These calculated values have been blurred a little, so none is exact

approximate HSE06 hybrid DFT run on θ-Al2O3, Ta hopping between interstitial positions, charge state +5 (remark: r2SCAN's barrier changed by +0.77 eV from the smaller supercell to the larger, so it may not be converged in the cell's size; In r2SCAN a form with the displaced host atom further from the guest, or the host further rearranged, lies up to 0.3 eV below the lowest compact form; The r2SCAN search in 240 sites also met a path whose top is at only about 2.1 eV) finished: migration barrier (along [0 1 0]) = 3 eV
approximate r2SCAN meta-GGA run on Rh, migration of the W_{Rh}–V_{Rh} pair finished: migration barrier (in all three dimensions) = 2.18 eV
approximate r2SCAN meta-GGA run on bixbyite Y2O3, Hf hopping between interstitial positions, charge state +4 (remark: r2SCAN's barrier changed by -0.49 eV from the smaller supercell to the larger, so it may not be converged in the cell's size; In r2SCAN a form with the displaced host atom further from the guest, or the host further rearranged, lies up to 0.4 eV below the lowest compact form) finished: migration barrier (in all three dimensions) = 1.45 eV
approximate HSE06 hybrid DFT run on 3C-SiC, migration of the Al_{Si}–V_{Si} pair, charge state -2, unpaired electrons: 3 (remark: The lowest form has the vacancy as far from the guest as the definition allows, so they may repel, and be kept together only by the definition; If the spin changes on the way, to 1 unpaired electrons, the barrier in r2SCAN could be as low as 3.68 eV; If the spin changes on the way, to 1 unpaired electrons, the barrier in HSE06 could be as low as 3.61 eV) finished: migration barrier (in all three dimensions) = 3.91 eV